RbLiSn2Sb2 (space group P3m1, No. 156) by ML-r²SCAN shifted to the HSE06 gap + spin-orbit coupling => long-wavelength refractive-index anisotropy 0.5
Sr2ZnNi2(AsO4)4 (space group P1) by ML-r²SCAN+U shifted to the HSE06 gap => long-wavelength refractive-index anisotropy 0.20
C14H13N3O4S (space group P-1, No. 2) by ML-r²SCAN+rVV10 shifted to the HSE06 gap => long-wavelength refractive-index anisotropy 0.5
C10H6Cl3NO2S (space group P-1, No. 2) by ML-r²SCAN+rVV10 shifted to the HSE06 gap => long-wavelength refractive-index anisotropy 0.3
Ca3Co(TeO3)4 (space group I4_1/a, No. 88) by ML-r²SCAN+U shifted to the HSE06 gap => long-wavelength refractive-index anisotropy 0.04
Cs2AuCl5 (space group I4mm, No. 107) by ML-r²SCAN+rVV10 shifted to the HSE06 gap => long-wavelength refractive-index anisotropy 0.5
TlSn2(PO4)3 (space group R-3c, No. 167) by ML-r²SCAN shifted to the HSE06 gap => long-wavelength refractive-index anisotropy 0.022
Ca(FPAs)2 (space group C2/c, No. 15) by ML-r²SCAN shifted to the HSE06 gap => long-wavelength refractive-index anisotropy 0.7
Tl4CrPPbSe7 (space group Pc, No. 7) by ML-r²SCAN+rVV10 shifted to the HSE06 gap => long-wavelength refractive-index anisotropy 0.13
SrPtAs2O7 (space group Pnma) by ML-r²SCAN shifted to the HSE06 gap => long-wavelength refractive-index anisotropy 0.08
KZr(HAsO4)(AsO4) (space group P2/c) by ML-r²SCAN shifted to the HSE06 gap => long-wavelength refractive-index anisotropy 0.04
AlHCl2 (space group P6_3/mmc, No. 194) by ML-r²SCAN+rVV10 shifted to the HSE06 gap => long-wavelength refractive-index anisotropy 0.06
C17H14N2O3 (space group P-1, No. 2) by ML-r²SCAN+rVV10 shifted to the HSE06 gap => long-wavelength refractive-index anisotropy 0.5
Ag7AuSi2O8 (space group P2_1/c, No. 14) by ML-r²SCAN shifted to the HSE06 gap => long-wavelength refractive-index anisotropy 0.06
Rb2SeOF4 (space group Cmcm, No. 63) by ML-r²SCAN shifted to the HSE06 gap => long-wavelength refractive-index anisotropy 0.07
Ba2NaO3 (space group Immm, No. 71) by ML-r²SCAN shifted to the HSE06 gap => long-wavelength refractive-index anisotropy 0.21